# Learned estimates of DFT results for real and hypothetical materials

Calculations on a Pt(100) contact to ML PdSe2 with ML-r²SCAN+rVV10 yield an unrelaxed work of separation W_sep of 2.3 J m-2. With ML-r²SCAN+rVV10, we obtain for monolayer ZrS3 on VN(100) an unrelaxed work of separation W_sep of 0.7 J m-2. Calculations on an Ag(111) contact to ML MoSi2N4 with ML-r²SCAN+rVV10 yield an unrelaxed work of separation W_sep of 0.4 J m-2. Calculations on a V(110) contact to ML HfS2 with ML-r²SCAN+rVV10 yield an unrelaxed work of separation W_sep of 2.9 J m-2.